Estimated by a model fitted to DFT

{"compound": "tetragonal Sn(100)/tetragonal W2B(211) stack", "method": "ML-r²SCAN+rVV10", "interfacial work of separation [J/m²]": 2.67}
{"compound": "cubic YPt3(110)/tetragonal WSi2(110) stack", "method": "ML-r²SCAN+rVV10", "interfacial work of separation [J/m²]": 4.6}
{"compound": "P63/mmc Sr(0001) on P6/mmm SrAg5(10-10)", "method": "ML-r²SCAN+rVV10", "interfacial work of separation [J/m²]": 1.52}
{"compound": "RuB2(110)/AgMg(110) interface", "method": "ML-r²SCAN+rVV10", "remark": "this method has passed no lab check, and failed one on pairs that react", "interfacial work of separation [J/m²]": 2.75}
{"compound": "cubic KCl(100)/NaCl-type LiI(110) stack", "method": "ML-r²SCAN+rVV10", "interfacial work of separation [J/m²]": 0.22}
{"compound": "orthorhombic MgTi2O5(110)/cubic CeO2(111) stack", "method": "ML-r²SCAN+rVV10", "interfacial work of separation [J/m²]": 1.27}
{"compound": "orthorhombic RuP2(001)/rhombohedral Bi2Te3(0001) stack", "method": "ML-r²SCAN+rVV10", "interfacial work of separation [J/m²]": 0.92}
{"compound": "trigonal Pr2O2S(0001)/trigonal SrSb2O6(10-11) stack", "method": "ML-r²SCAN+rVV10", "interfacial work of separation [J/m²]": 1.53}
{"compound": "hexagonal Ti(10-11)/cubic Nb3Ge(100) stack", "method": "ML-r²SCAN+rVV10", "interfacial work of separation [J/m²]": 4.32}
{"compound": "matlockite-type BaHCl(001)/tetragonal Sr4As2O(001) stack", "method": "ML-r²SCAN+rVV10", "interfacial work of separation [J/m²]": 0.24}
{"compound": "body-centered cubic Nb(110)/monoclinic Nb2O5(001) stack", "method": "ML-r²SCAN+rVV10", "remark": "this method failed a lab check: work of separation", "interfacial work of separation [J/m²]": 2.61}
{"compound": "cubic ZrMo2(110)/body-centered cubic W(110) stack", "method": "ML-r²SCAN+rVV10", "interfacial work of separation [J/m²]": 5.26}
{"compound": "orthorhombic SiSe2(010)/orthorhombic Sr3Sn2O7(100) stack", "method": "ML-r²SCAN+rVV10", "interfacial work of separation [J/m²]": 0.32}
{"compound": "Ta-terminated Ta2N(10−11)/Na(110) interface", "method": "ML-r²SCAN+rVV10", "remark": "this method has passed no lab check, and failed one on pairs that react", "interfacial work of separation [J/m²]": 1.59}
{"compound": "face-centered cubic Pb(111)/rhombohedral KDyS2(10-11) stack", "method": "ML-r²SCAN+rVV10", "remark": "this method failed a lab check: work of separation", "interfacial work of separation [J/m²]": 0.45}
{"compound": "Pm-3m TbZn(100) on I4/mmm MoSi2(001)", "method": "ML-r²SCAN+rVV10", "interfacial work of separation [J/m²]": 3.35}